Predictions of a model fitted to DFT for known or invented materials:

ML-r²SCAN gives K2AcPuSe4 (P2/m) a static dielectric constant ε_0 of 12.4.
ML-G0W0 with spin-orbit coupling gives Cu2 Dy1 Rb3 Te6 Zr1 (C222) (remark: 4f levels left out) a predicted bandgap energy of 1.90 eV.
ML-r²SCAN+rVV10 gives Bi(0001)/Ti-terminated Ti₅Si₃(0001) (remark: this method failed a lab check) a separation work of 1.72 J m-2.
ML-HSE06 + spin-orbit coupling predicts that the In₀.₁₂₅Al₀.₀₆₂₅Ga₀.₈₁₂₅As–In₀.₃₇₅Ga₀.₆₂₅As₀.₅₆₂₅P₀.₄₃₇₅ heterointerface (substrate: GaAs(001)) (remark: this method failed a lab check) has a conduction band offset E_c(In₀.₃₇₅Ga₀.₆₂₅As₀.₅₆₂₅P₀.₄₃₇₅) − E_c(In₀.₁₂₅Al₀.₀₆₂₅Ga₀.₈₁₂₅As) of 0.00 eV.
ML-r²SCAN with HSE06's shift gives melt-quenched amorphous Si-Al-O-N (cation ratio Si:Al = 53:47, N/(N+O) = 0.06) (remark: a learned potential made the glass; this method failed a lab check) a predicted Tauc band gap of 6.09 eV.
ML-GGA-PBEsol gives Ga2 Si1 Y2 (C2/m) an electrical resistivity at 300 K of 49 μΩ-cm.
ML-r²SCAN+rVV10 gives a Nb₄N₅(001) (I4/m)/CoSi₂(111) (Fm3̄m) junction (remark: this method failed a lab check) an ideal work of separation (W_sep) of 2.07 J m-2.
ML-r²SCAN predicts that C1 Ge1 U3 (Cmcm) has an electrical resistivity at 300 K of 116 μΩ-cm.
ML-r²SCAN gives the amorphous HfSiO₄–BiIn interface, interfacial oxygen 2 nm⁻² (remark: a learned potential made the glass; this method failed a lab check) an EWF of 4.77 eV.
ML-r²SCAN predicts that melt-quenched amorphous Bi-Mg-O-N (cation ratio Bi:Mg = 92:8, N/(N+O) = 0.39) (remark: a learned potential made the glass) has an ε(0) of 26.7.
ML-r²SCAN predicts that Ag2 Er1 La1 S6 Sr2 (C2/m) has a static dielectric constant ε_0 of 16.0.
ML-r²SCAN predicts that a-Fe–Zr–B–P (66 at.% Fe, 6 at.% Zr, 12 at.% B and 16 at.% P) (remark: a learned potential made the glass) has an energy of formation ΔE_f of -0.16 eV per atom.